{"formula": "LaN4Nb2", "sg": "P63/mmc, #194", "case": "(0001) surface plane", "xc": "ML-r2SCAN", "work function Φ [eV]": 2.24}
{"formula": "HfIn2O5", "sg": "P312, #149", "case": "(0001) surface plane", "xc": "ML-r²SCAN+rVV10", "surface energy γ [J m⁻²]": 1.08}
{"formula": "Cu2HgS2Se2Si", "sg": "Fmm2, #42", "case": "phosphorus incorporated on the selenium sublattice", "xc": "ML-r²SCAN with HSE06 band edges", "remark": "further charges may be stable", "acceptor ionization energy (0/-) [eV]": 0.48}
{"formula": "BLiN4Ti2", "sg": "Cmcm, #63", "xc": "ML-r2SCAN", "remark": "without LO-TO splitting", "highest optical phonon frequency at Γ [cm-1]": 1145}
{"formula": "Ca2O6RuSn", "sg": "P21/c, #14", "case": "(100) surface plane", "xc": "ML-r²SCAN+U", "surface energy γ [J m⁻²]": 1.38}
{"formula": "Sc6Co2Te9O3", "sg": "R3", "xc": "ML-r2SCAN", "bulk modulus [GPa]": 53}
{"formula": "Na2Rh5P3", "sg": "C2/c", "case": "(11-1) surface", "xc": "ML-r2SCAN", "surface energy γ [J m⁻²]": 1.17}
{"formula": "BiO56P16W7", "sg": "P-1, #2", "xc": "ML-r²SCAN+U", "effective mass of a hole (m*_h) [m₀]": 17.1}
{"formula": "As29Sc2Sn35Sr7", "sg": "P-3m1, #164", "xc": "ML-r2SCAN", "modulus of rigidity (G) [GPa]": 28.1}
{"formula": "amorphous hafnium oxide with an In3Au metal gate", "xc": "ML-r2SCAN", "remark": "a learned potential made the glass", "work of adhesion W_ad for rigid separation [J m⁻²]": 0.53}
{"formula": "Bi3Co5", "sg": "Cmcm, #63", "xc": "ML-r2SCAN", "enthalpy of formation [eV/atom]": 0.26}
{"formula": "La6Co2Pd", "sg": "P-31m", "xc": "ML-r²SCAN+rVV10", "modulus of rigidity (G) [GPa]": 8.7}
{"formula": "a-Zr0.64P0.36O2.18", "xc": "ML-r²SCAN with HSE06's shift", "remark": "a learned potential made the glass; this method failed a lab check", "estimated E_Tauc [eV]": 5.42}
{"formula": "HgAlAsSe", "sg": "P1", "case": "(010) surface", "xc": "ML-r²SCAN+rVV10", "VBM depth below vacuum [eV]": 5.66}
{"formula": "amorphous Be2Ga2O5–silicon interface", "xc": "ML-r²SCAN with hybrid band edges", "remark": "a learned potential made the glass; this method failed a lab check", "conduction band offset (barrier for electrons) [eV]": 0.56}
{"formula": "a-Ti0.57Ta0.43O2.215", "xc": "ML-r²SCAN+rVV10", "remark": "a learned potential made the glass", "volumetric mass density [g/cm3]": 5.82}